- SrGeN [P42/mmc]: ML-r²SCAN intraband plasma frequency 4.18 eV
- PbTaO3Cl [Pnma, orthorhombic]: ML-r2SCAN and r2SCAN+rVV10 static relative permittivity 37.6
- CaGdZn2O4 [Pmn2_1, orthorhombic]: ML-r²SCAN (remark: without LO-TO splitting) highest phonon wavenumber at q = 0 (without LO–TO splitting) 563 1/cm
- LaPdSi [P-62m, hexagonal], (10-10) surface: ML-r²SCAN E_vac − EF 2.44 eV
- SiMgScYON glass (17.7 at.% Si, 10.6 at.% Mg, 9 at.% Sc, 2 at.% Y, 57 at.% O and 3.6 at.% N): ML-HSE (remark: a learned potential made the glass) estimated E_gap (incl. tail states) 4.93 eV
- K6FeCl8 [P3, trigonal]: ML-HSE ε∞ 2.36
- Ca2MgWO6 [Fm-3m], (100) surface, from the bulk band edges: ML-r²SCAN E_vac − E_VBM 5.24 eV
- Ba2GaSn3Ru3Pt4Rh [P2/m, monoclinic]: ML-r²SCAN intraband plasma frequency 3.01 eV
- Pd3PbSe4 [I-42m, tetragonal]: ML-r2SCAN, from the Fermi surface ⟨ħω_p⟩ 2.49 eV
- RuSb2Te [Immm, orthorhombic], (121) surface: ML-RPBE RPBE adsorption energy of O 0.97 eV
- BaTeS [Cc, monoclinic]: ML-r2SCAN+rVV10 (remark: without LO-TO splitting) highest phonon wavenumber at q = 0 (without LO–TO splitting) 321 1/cm
- 1L germanium monosulfide in contact with antimony(0001): ML-r2SCAN+rVV10 unrelaxed work of separation W_sep 0.32 J m-2